Task: estimate the ML-r2SCAN+rVV10 with HSE06 band edges result for I-42d ZnSiAs2(110) on C2/c PrNbO4(010) (remark: 4f levels left out).
Answer: valence band offset of ZnSiAs$_{2}$ with respect to PrNbO$_{4}$ 3.83 eV